## triclinic Ga₂InAu₄ (space group No. 1)
ML-r2SCAN results
predicted energy gap: 0.0 eV